ML-DFT (r2SCAN) predicts that Rh2CuB (space group P-6m2) has a ρ of 10 g/cc.

ML-DFT (r2SCAN) predicts that SrFeReSiGe (space group No. 6) has a lowest Drude plasma frequency of 1.1 eV.

ML-hybrid DFT (HSE06) predicts that Th₅Sn₄O₁₅ (space group No. 2) has an estimated E_g (direct) of 2.1 eV.

ML-r2SCAN+rVV10 gives K₂IrBr₄F₂ (space group No. 12) a VB1–VB2 splitting of 0.24 eV.